None of the values below was calculated or measured; each is a machine-learned estimate of what the named method would yield. Some random noise has been added.

Surrogate r2SCAN predicts the segregation energy (best interface site versus semiconductor bulk, negative values favour pile-up) for the Pd_i defect at an interface site in the TiSi2/Ge(110) stack (remark: an idealized interface) to be -1.6 eV.
With the surrogate r2SCAN functional, the segregation energy (energy change on moving the dopant from inside the semiconductor to its most stable interface site) for the scandium interstitial at the Ta2AlC (MAX phase)/Si(100) interface (remark: an idealized interface) works out to -1.9 eV.
The predicted interface segregation energy (referenced to the dopant inside the semiconductor, negative if the best interface site attracts it) for the Na/SiGe(100) interface with one hydrogen atom in an interstitial position (remark: an idealized interface), using surrogate r2SCAN, is -1.36 eV.
The surrogate r2SCAN value of the dopant segregation energy (positive if the dopant prefers the semiconductor interior to every interface site) for the ScCo/Si(110) heterointerface hosting an interstitial platinum atom (remark: an idealized interface) is about -2.56 eV.
The interfacial dopant segregation energy that surrogate r2SCAN assigns to interstitial tungsten placed at the TaN (rock salt)-on-Si(111) interface (remark: an idealized interface) is -0.51 eV.
In this work, the bulk-to-interface transfer energy (dopant energy at the best interface site minus that in the semiconductor) for the vanadium interstitial at the junction of NbCo2Ga and Si(100) (remark: an idealized interface) at the surrogate r2SCAN level is -1.51 eV.
For a-La0.6Al0.4O1.5 on Ge(100) with the beryllium-on-Ge substitution at the interface (remark: an idealized interface; a learned potential made the glass), surrogate r2SCAN gives the bulk-to-interface segregation energy as -1.8 eV.
